Estimated by a model fitted to DFT

Formula	Method	Remark	Result
film of cubic Pd(110) on tetragonal ZnIn2Se4(100)	estimated r2SCAN+rVV10	this method failed a lab check: work of separation	work per unit area to separate the interface into two free surfaces 2.21 J/m2
Sr(111) on an Al-terminated Ti3AlC2(0001) (312 MAX type) substrate	estimated r2SCAN+rVV10	this method has passed no lab check, and failed one on pairs that react	reversible work per unit area to separate the interface into two free surfaces 1.6 J/m2
film of cubic LaPt2(100) on cubic PbSe(100)	estimated r2SCAN+rVV10	this method failed a lab check: work of separation	work per unit area to separate the interface into two free surfaces 1.42 J/m2
film of orthorhombic RuB2(001) on cubic PrCd(111)	estimated r2SCAN+rVV10	-	work per unit area to separate the interface into two free surfaces 3.58 J/m2